These calculated values have been blurred a little, so none is exact

| crystal | symmetry | system | theory | remark | result |
|---|---|---|---|---|---|
| 4H-silicon carbide | P63mc | substitutional scandium on the silicon site neighboring substitutional fluorine on the carbon site | approximate hybrid DFT (HSE06) | - | pair binding energy (F_{C}•• + Sc_{Si}′ -> (F_{C}-Sc_{Si})•, energy cost of separating the pair) 2.51 eV |
| monoclinic hafnium oxide | - | substitutional nitrogen on the oxygen site neighboring substitutional nitrogen on the oxygen site | approximate hybrid DFT (HSE06) | N_O–N_O(+6) may not be converged | (6+/4+) thermodynamic transition level below the conduction band edge 5.72 eV |
| GaN (gallium nitride) | - | vacant gallium site neighboring substitutional iron on the gallium site | approximate hybrid DFT (HSE06) | - | pair binding energy (Fe_{Ga}× + Va_{Ga}′′′ -> (Fe_{Ga}-Va_{Ga})′′′, energy cost of separating the pair) 0.26 eV |
| rhombohedral Al2O3 (alumina) | R-3c | silver diffusing interstitially, corundum, +1 charge state | approximate hybrid DFT (HSE06) | - | migration barrier within the (0 0 1) plane 1.39 eV |